Neural-network predictions for materials that may not exist.

With ML-r²SCAN, we obtain for an amorphous SiO2/HfO2 stack with an oxide layer whose cations are 50% niobium and 50% tin (remark: a learned potential made the glass; this method failed a lab check; the HfO2 is largely crystalline) a ΔV_th of -0.159 V.
Calculations on an amorphous SiO2/HfO2 stack with an oxide layer whose cations are 75% cesium and 25% zirconium with ML-r²SCAN (remark: a learned potential made the glass; this method failed a lab check; the HfO2 is largely crystalline) yield a ΔV_th of -1.700 V.